Surrogate-model predictions

Crystal	Space group	Case	Theory	Remark	Result
monoclinic hafnium oxide	-	interstitial palladium diffusion, +1 charge state	ML-DFT (r2SCAN)	-	migration barrier 2.83 eV
bixbyite In2O3	Ia-3	F on O's site next to interstitial Mn	surrogate hybrid DFT (HSE06)	shallow levels aren't counted	(4+/3+) thermodynamic transition level above the valence band edge 0.91 eV
TiO2	I41/amd	Zn migration by the vacancy mechanism, anatase, on Ti's site, paired with a vacancy of Ti, charge -6	ML-estimated DFT (r2SCAN)	-	migration barrier 2.01 eV
IGZO	P2/m	nearest-neighbor O<sub>Zn</sub>–Nb<sub>Zn</sub> pair, chemically ordered alloy	ML-predicted hybrid DFT (HSE06)	shallow levels aren't counted	(4+/3+) thermodynamic transition level above the valence band edge 0.44 eV
zinc selenide	-	nearest-neighbor Co<sub>i</sub>–P<sub>Zn</sub> pair	ML-predicted hybrid DFT (HSE06)	shallow levels aren't counted	(2+/1+) thermodynamic transition level above the valence band edge 1.14 eV
HZO	Pc	nearest-neighbor Sc<sub>Hf</sub>–Mn<sub>Zr</sub> pair, chemically ordered alloy	surrogate hybrid DFT (HSE06)	-	complex binding energy (> 0 is attractive) for Mn<sub>Zr</sub>[2-] + Sc<sub>Hf</sub>[1-] → (Mn<sub>Zr</sub>-Sc<sub>Hf</sub>)[3-] -0.23 eV
wurtzite AlN	P63mc	Se on N's site next to Se on N's site	ML-hybrid DFT (HSE06)	-	complex binding energy (> 0 is attractive) for Se<sub>N</sub>[0] + Se<sub>N</sub>[0] → (Se<sub>N</sub>-Se<sub>N</sub>)[0] 0.46 eV
zinc-blende AlAs	F-43m	Ta on Al's site next to Zr on Al's site	surrogate hybrid DFT (HSE06)	shallow levels aren't counted	(0/1-) thermodynamic transition level above the valence band edge 2.04 eV
cadmium telluride	-	interstitial sulfur diffusion, -2 charge state	ML-estimated hybrid DFT (HSE06)	-	migration barrier 0.99 eV
2H-molybdenum disulfide	P6<sub>3</sub>/mmc	nearest-neighbor O<sub>i</sub>–P<sub>S</sub> pair	ML-predicted hybrid DFT (HSE06)	shallow levels aren't counted	(0/1-) thermodynamic transition level above the valence band edge 0.19 eV
romarchite (tin monoxide)	-	nearest-neighbor Y<sub>Sn</sub>–Te<sub>O</sub> pair	estimated hybrid DFT (HSE06)	-	complex binding energy (> 0 is attractive) for E<sub>F</sub> = E<sub>v</sub> + E<sub>g</sub>/2 0.13 eV
InGaAs2	P-4m2	Lu migration by the interstitial mechanism, ordered zinc-blende, charge +3	ML-estimated hybrid DFT (HSE06)	-	migration barrier 1.35 eV
tungstenite (tungsten disulfide)	P6<sub>3</sub>/mmc	nearest-neighbor Mn<sub>W</sub>–Fe<sub>W</sub> pair	ML-hybrid DFT (HSE06)	shallow levels aren't counted	(1+/0) thermodynamic transition level above the valence band edge 0.29 eV
rhombohedral perovskite lanthanum aluminate	-	nearest-neighbor Zn<sub>Al</sub>–Hf<sub>Al</sub> pair	ML-hybrid DFT (HSE06)	-	complex binding energy (> 0 is attractive) for Hf<sub>Al</sub>[1+] + Zn<sub>Al</sub>[1-] → (Hf<sub>Al</sub>-Zn<sub>Al</sub>)[0] 0.27 eV
zinc-blende GaAs	F-43m	Nb on Ga's site next to Si on Ga's site	surrogate hybrid DFT (HSE06)	-	complex binding energy (> 0 is attractive) for neutral pair from neutral constituents 0.09 eV
4H-SiC	P63mc	interstitial Cr next to interstitial F	estimated hybrid DFT (HSE06)	-	complex binding energy (> 0 is attractive) for Cr<sub>i</sub>[0] + F<sub>i</sub>[1-] → (Cr<sub>i</sub>-F<sub>i</sub>)[1-] 0.64 eV
hexagonal La2O3	P-3m1	interstitial H next to interstitial N	ML-estimated hybrid DFT (HSE06)	shallow levels aren't counted	(4+/3+) thermodynamic transition level above the valence band edge 1.12 eV
2H-tungsten diselenide	-	nearest-neighbor Ti<sub>W</sub>–Sc<sub>W</sub> pair	ML-predicted hybrid DFT (HSE06)	shallow levels aren't counted	(2-/3-) thermodynamic transition level above the valence band edge 1.15 eV
cubic boron arsenide	-	nearest-neighbor Mg<sub>B</sub>–Ag<sub>B</sub> pair	estimated hybrid DFT (HSE06)	-	complex binding energy (> 0 is attractive) for Ag<sub>B</sub>[1+] + Mg<sub>B</sub>[1-] → (Ag<sub>B</sub>-Mg<sub>B</sub>)[0] 0.62 eV
zinc-blende SiGe	F-43m	Bi on Ge's site next to interstitial Fe, an ordered alloy	ML-estimated hybrid DFT (HSE06)	-	complex binding energy (> 0 is attractive) for E<sub>F</sub> = E<sub>v</sub> + E<sub>g</sub>/2 0.1 eV
wurtzite ZnO	P63mc	Mg on Zn's site next to interstitial vanadium (V, which isn't a vacancy)	estimated hybrid DFT (HSE06)	-	complex binding energy (> 0 is attractive) for E<sub>F</sub> = E<sub>v</sub> + E<sub>g</sub>/2 0.01 eV
α-quartz germanium dioxide	P3<sub>1</sub>21	nearest-neighbor V<sub>O</sub>–La<sub>Ge</sub> pair	ML-hybrid DFT (HSE06)	-	complex binding energy (> 0 is attractive) for E<sub>F</sub> = E<sub>v</sub> + E<sub>g</sub>/2 2.72 eV
alpha-alumina	-	nearest-neighbor Cr<sub>i</sub>–V<sub>O</sub> pair	ML-hybrid DFT (HSE06)	-	complex binding energy (> 0 is attractive) for neutral pair from neutral constituents 1.61 eV
wurtzite GaN	P63mc	In on Ga's site next to W on Ga's site	ML-estimated hybrid DFT (HSE06)	-	complex binding energy (> 0 is attractive) for In<sub>Ga</sub>[0] + W<sub>Ga</sub>[1+] → (In<sub>Ga</sub>-W<sub>Ga</sub>)[1+] 0.06 eV
zinc telluride	-	nearest-neighbor Li<sub>Zn</sub>–Hf<sub>Zn</sub> pair	ML-hybrid DFT (HSE06)	-	complex binding energy (> 0 is attractive) for neutral pair from neutral constituents 1.82 eV
β-Si3N4	P63/m	C on N's site next to Zr on Si's site	ML-predicted hybrid DFT (HSE06)	-	complex binding energy (> 0 is attractive) for neutral pair from neutral constituents -0.44 eV
m-zirconia	-	nearest-neighbor W<sub>Zr</sub>–Sr<sub>Zr</sub> pair	surrogate hybrid DFT (HSE06)	-	complex binding energy (> 0 is attractive) for Sr<sub>Zr</sub>[0] + W<sub>Zr</sub>[2+] → (Sr<sub>Zr</sub>-W<sub>Zr</sub>)[2+] 0.33 eV
gallium phosphide	-	gallium-vacancy-assisted migration of gallium-site silver, -5 charge state	estimated DFT (r2SCAN)	-	migration barrier 2.03 eV
silicon	-	nearest-neighbor Zn<sub>Si</sub>–Pd<sub>Si</sub> pair	estimated hybrid DFT (HSE06)	-	complex binding energy (> 0 is attractive) for p-type limit, E<sub>F</sub> = E<sub>v</sub> 1.55 eV
indium phosphide	-	nearest-neighbor N<sub>i</sub>–As<sub>In</sub> pair	ML-estimated hybrid DFT (HSE06)	shallow levels aren't counted	(1+/0) thermodynamic transition level above the valence band edge 1.1 eV
low quartz (silica)	-	nearest-neighbor O<sub>i</sub>–B<sub>Si</sub> pair	estimated hybrid DFT (HSE06)	-	complex binding energy (> 0 is attractive) for B<sub>Si</sub>[0] + O<sub>i</sub>[1+] → (B<sub>Si</sub>-O<sub>i</sub>)[1+] 2.11 eV
boron nitride	F-43m	nearest-neighbor V<sub>N</sub>–Ti<sub>B</sub> pair	surrogate hybrid DFT (HSE06)	shallow levels aren't counted	(1-/2-) thermodynamic transition level above the valence band edge 5.33 eV